# Output of a DFT surrogate for known or invented materials (not simulated directly)

Formula; Symmetry; Method; Modulus of rigidity [GPa]
BaTi3; P-4m2; ML-r2SCAN; 14.9
Ta3AuAs6O24; R3, no. 146; ML-r2SCAN; 33.3
Ni10Co3Fe5Ti18; Cmmm, no. 65; ML-r2SCAN; 66
Pd2IrHg6TlTh3; P4/nmm, no. 129; ML-r2SCAN+rVV10; 25.5
Ti3Cu4O8; R32, no. 155; ML-r2SCAN+U; 37.1
La2Sr3GeO9; Cc, no. 9; ML-r2SCAN; 42.8
Ca3Au4; R-3; ML-r2SCAN; 18.9
Au5Cu4Ta; Fddd, no. 70; ML-r2SCAN; 38.1
Mo7W24Sb; Fm-3m, no. 225; ML-r2SCAN; 149
Ga8Co4Sr; I4/mmm, no. 139; ML-r2SCAN; 61
AgNi3Si2; Imm2; ML-PBEsol; 61
VRh3O6; Pc, no. 7; ML-r2SCAN; 102
Pt5Ga2Al; Pbam; ML-r2SCAN; 54
C6H12O4S; P21, no. 4; ML-r2SCAN+rVV10; 7.2
Rh4In3Zr; P4/mmm, no. 123; ML-r2SCAN; 60
ScGeO5B; Pnnm, no. 58; ML-r2SCAN; 71